A fitted model's guesses for materials that may not exist:

Calculations on melt-quenched amorphous Se₀.₄₆S₀.₂₅Sb₀.₁₇Ge₀.₁₂ with ML-r2SCAN+D3 (remark: a learned potential made the glass) yield a form. energy of -0.14 eV/atom. Calculations on melt-quenched amorphous S₀.₆₈Sb₀.₁₈Ge₀.₁₄ with ML-r2SCAN+D3 (remark: a learned potential made the glass) yield a form. energy of -0.20 eV/atom. With ML-r2SCAN, we obtain for amorphous Mg69Si31 oxynitride with 9% N (remark: a learned potential made the glass) a form. energy of -2.72 eV/atom. Calculations on amorphous Al55Mg32Ta13 oxide with ML-r2SCAN (remark: a learned potential made the glass) yield a form. energy of -3.03 eV/atom.